Surrogate-model predictions

ML-predicted r2SCAN+rVV10 run on Pd (111) bonded to CaWO4 (001) (remark: this method failed a lab check: a work of adhesion's change between two substrates) finished: interfacial work of separation = 0.7 J m⁻²
ML-predicted r2SCAN+rVV10 run on SnSe2 (0001) [P-3m1] with a BaS (100) [Fm-3m] overlayer finished: interfacial work of separation = 0.41 J m⁻²
ML-predicted r2SCAN+rVV10 run on P6/mmm LaCu2(0001) on F-43m BP(111)B (remark: this method failed a lab check: work of separation) finished: interfacial work of separation = 2.34 J m⁻²
ML-predicted r2SCAN+rVV10 run on V2AlC (0001) [P6_3/mmc] with a LaSn3 (111) [Pm-3m] overlayer finished: interfacial work of separation = 3.22 J m⁻²
ML-predicted r2SCAN+rVV10 run on P21/c Co2Al9(001) on P-3m1 SnS2(0001) (remark: this method failed a lab check: work of separation) finished: interfacial work of separation = 1.93 J m⁻²
ML-predicted r2SCAN+rVV10 run on SrMg2N2 (0001) [P-3m1] with a V3B4 (001) [Immm] overlayer (remark: this method failed a lab check: work of separation) finished: interfacial work of separation = 2.69 J m⁻²
ML-predicted r2SCAN+rVV10 run on Y3Ge5 (001) [Fdd2] with an IrGe (001) [Pnma] overlayer finished: interfacial work of separation = 2.43 J m⁻²
ML-predicted r2SCAN+rVV10 run on CoSn2 (101) [I4/mcm] with a TiAlN2 (001) [P4/mmm] [rock salt (100)] overlayer finished: interfacial work of separation = 1.61 J m⁻²
ML-predicted r2SCAN+rVV10 run on LaSF (001) [P4/nmm] with an IrO2 (101) [P4_2/mnm] overlayer (remark: this method failed a lab check: work of separation) finished: interfacial work of separation = 1.26 J m⁻²
ML-predicted r2SCAN+rVV10 run on R-3m As(0001) on P63/mmc V2AlC(10-10) finished: interfacial work of separation = 1.01 J m⁻²
ML-predicted r2SCAN+rVV10 run on Pt (111) [Fm-3m] with a Ba3SnO (110) [Pm-3m] overlayer finished: interfacial work of separation = 2.27 J m⁻²
ML-predicted r2SCAN+rVV10 run on ThCl4 (100) [I4_1/amd] with a Pd4Se (110) [P-42_1c] overlayer (remark: this method failed a lab check: work of separation) finished: interfacial work of separation = 0.76 J m⁻²
ML-predicted r2SCAN+rVV10 run on Fm-3m HgF2(100) on R-3m NaN3(01-12) finished: interfacial work of separation = 0.71 J m⁻²
ML-predicted r2SCAN+rVV10 run on Pm-3m KZnF3(110) on Fm-3m HoN(100) finished: interfacial work of separation = 1.05 J m⁻²
ML-predicted r2SCAN+rVV10 run on MnPt (001) [P4/mmm] with a PrMg (100) [Pm-3m] overlayer finished: interfacial work of separation = 3.27 J m⁻²
ML-predicted r2SCAN+rVV10 run on Fm-3m ErSb(100) on Fm-3m Co(111) finished: interfacial work of separation = 2.38 J m⁻²
ML-predicted r2SCAN+rVV10 run on TiAlN2 (110) [P4/mmm] [rock salt (100)] with a Ni (110) [Fm-3m] overlayer finished: interfacial work of separation = 2.71 J m⁻²
ML-predicted r2SCAN+rVV10 run on ZrGe2 (010) [Cmcm] with an YPt2 (110) [Fd-3m] overlayer finished: interfacial work of separation = 3.18 J m⁻²
ML-predicted r2SCAN+rVV10 run on Li (100) [Im-3m] with a Nb4N5 (100) [I4/m] overlayer finished: interfacial work of separation = 2.59 J m⁻²
ML-predicted r2SCAN+rVV10 run on InBi (102) [P4/nmm] with a Ti3Ge (101) [I-4] overlayer finished: interfacial work of separation = 1.93 J m⁻²
ML-predicted r2SCAN+rVV10 run on P42/n Hf3Ge(100) on Fm-3m Ca(100) finished: interfacial work of separation = 1.9 J m⁻²
ML-predicted r2SCAN+rVV10 run on Y (0001) bonded to rutile-structured GeO2 (110) (remark: this method failed a lab check: a work of adhesion's change between two substrates) finished: interfacial work of separation = 4.61 J m⁻²
ML-predicted r2SCAN+rVV10 run on SrTiN2 (001) [P4/nmm] with a MgAs4 (101) [P4_12_12] overlayer finished: interfacial work of separation = 0.82 J m⁻²
ML-predicted r2SCAN+rVV10 run on HfO2 (100) [Pca2_1] with a ScTaO4 (110) [P2/c] overlayer finished: interfacial work of separation = 2.04 J m⁻²
ML-predicted r2SCAN+rVV10 run on Cs (111) [Im-3m] with a V (110) [Im-3m] overlayer finished: interfacial work of separation = 0.72 J m⁻²
ML-predicted r2SCAN+rVV10 run on NdOBr (001) [P4/nmm] with an Yb (100) [Fm-3m] overlayer (remark: this method failed a lab check: work of separation) finished: interfacial work of separation = 0.56 J m⁻²
ML-predicted r2SCAN+rVV10 run on Fm-3m Cu(111) on P-3m1 SrMg2Bi2(10-11) (remark: this method failed a lab check: work of separation) finished: interfacial work of separation = 1.32 J m⁻²
ML-predicted r2SCAN+rVV10 run on LaH2 (111) [Fm-3m] with an IrO2 (101) [P4_2/mnm] overlayer finished: interfacial work of separation = 4.21 J m⁻²
ML-predicted r2SCAN+rVV10 run on HfO2 (001) [P4_2/nmc] with a Mo3Ge (110) [Pm-3n] overlayer (remark: this method failed a lab check: work of separation) finished: interfacial work of separation = 2.05 J m⁻²
ML-predicted r2SCAN+rVV10 run on CuZn (110) bonded to N-terminated Ti3AlN (001) (remark: this method has passed no lab check, and failed one on pairs that react) finished: interfacial work of separation = 2.38 J m⁻²
ML-predicted r2SCAN+rVV10 run on P4/mmm CuAu(101) on R-3c Ti2O3(11-20) finished: interfacial work of separation = 1.87 J m⁻²
ML-predicted r2SCAN+rVV10 run on Ti5Se4 (100) [I4/m] with a Ta2Se (001) [P4/nmm] overlayer finished: interfacial work of separation = 0.45 J m⁻²